| compound | method | n-type Schottky barrier height [eV] |
|---|---|---|
| Ti(0001) on Li-ended LiAlO2(101) (γ-LiAlO2 structure) | ML-r2SCAN+rVV10 with HSE06 band edges | 1.41 |